According to ML-r2SCAN, Sr3LaH9 (space group P-3m1) has an enthalpy of formation of -0.60 eV per atom. According to ML-r2SCAN, NaAg(AsO2)2 (space group Fdd2) has an effective mass of holes of 2.20 mₑ. According to ML-r²SCAN and r²SCAN+rVV10, ordered CdSe₀.₂S₀.₈ (space group #4) has a high-frequency dielectric constant ε∞ of 5.62. According to ML-r2SCAN, the (1 0 1) facet of Zn₄PdNi₃ (space group #123) has a work function of 4.43 eV.